# Machine-learning estimates for materials that may not exist (not first-principles results)

[ML-DFT (r2SCAN)] crystalline W3Tc–ZrO2 interface (remark: a learned potential made the glass; this method failed a lab check): Φm,eff = 4.06 eV
[ML-DFT (r2SCAN)] RuLu–HfO2 interface (remark: a learned potential made the glass; this method failed a lab check): Φm,eff = 3.47 eV
[ML-DFT (r2SCAN)] GaV on amorphous HfO2 with 4.5 O/nm² between them (remark: a learned potential made the glass; this method failed a lab check): Φm,eff = 4.43 eV
[ML-DFT (r2SCAN)] ZrNb–ZrO2 interface (remark: a learned potential made the glass; this method failed a lab check): Φm,eff = 3.76 eV
[ML-DFT (r2SCAN)] Tl3Tc–Al2O3 interface (remark: a learned potential made the glass; this method failed a lab check): Φm,eff = 3.80 eV
[ML-DFT (r2SCAN)] TiSi–HfO2 interface (remark: a learned potential made the glass; this method failed a lab check): Φm,eff = 3.72 eV
[ML-DFT (r2SCAN)] AuMn–SiO2 interface (remark: a learned potential made the glass; this method failed a lab check): Φm,eff = 4.52 eV
[ML-DFT (r2SCAN)] crystalline RhYC2–Al2O3 interface (remark: a learned potential made the glass; this method failed a lab check): Φm,eff = 3.71 eV
[ML-DFT (r2SCAN)] crystalline MoAlN2–ZrO2 interface (remark: a learned potential made the glass; this method failed a lab check): Φm,eff = 3.65 eV
[ML-DFT (r2SCAN)] crystalline Ba3Sc–HfO2 interface, interfacial oxygen 2 nm⁻² (remark: a learned potential made the glass; this method failed a lab check): Φm,eff = 3.27 eV
[ML-DFT (r2SCAN)] Fe3W on amorphous HfO2 with 4.5 O/nm² between them (remark: a learned potential made the glass; this method failed a lab check): Φm,eff = 4.53 eV
[ML-DFT (r2SCAN)] AlSb–Al2O3 interface, interfacial oxygen 4.5 nm⁻² (remark: a learned potential made the glass; this method failed a lab check): Φm,eff = 4.00 eV
[ML-DFT (r2SCAN)] crystalline WYC2–ZrO2 interface (remark: a learned potential made the glass; this method failed a lab check): Φm,eff = 3.80 eV
[ML-DFT (r2SCAN)] crystalline Zr3ScC4–ZrO2 interface (remark: a learned potential made the glass; this method failed a lab check): Φm,eff = 3.63 eV
[ML-DFT (r2SCAN)] Co3Sc–HfO2 interface (remark: a learned potential made the glass; this method failed a lab check): Φm,eff = 3.66 eV
[ML-DFT (r2SCAN)] Zr3Co on amorphous ZrO2 (remark: a learned potential made the glass; this method failed a lab check): Φm,eff = 3.69 eV